Surrogate-model predictions

P63mc Ru7B3(11-20) on Fm-3m NdTe(100) by ML-r²SCAN+rVV10 → interface separation energy 2.71 J m-2
MgB-terminated MgB2(10−14) (aluminium diboride type) covered by Ag(111) by ML-r²SCAN+rVV10 (remark: this method has passed no lab check, and failed one on pairs that react) → work of interfacial separation per unit area 1.95 J m-2
ZnSe(110)/PdF4(110) by ML-r²SCAN+rVV10 → interface separation energy 1.6 J m-2
RuB2(110) (ruthenium diboride type) covered by Ru(0001) by ML-r²SCAN+rVV10 (remark: this method has passed no lab check, and failed one on pairs that react) → work of interfacial separation per unit area 4.58 J m-2
Pd7Se4(110)/CsICl2(01-12) by ML-r²SCAN+rVV10 (remark: this method failed a lab check: work of separation) → interface separation energy 0.83 J m-2
BaF2(111)/PbTi3O7(001) by ML-r²SCAN+rVV10 → interface separation energy 0.97 J m-2
InTe(100)/TmTl(111) by ML-r²SCAN+rVV10 → interface separation energy 1.8 J m-2
FeAl6(001)/Ag2F(10-10) by ML-r²SCAN+rVV10 → interface separation energy 3.19 J m-2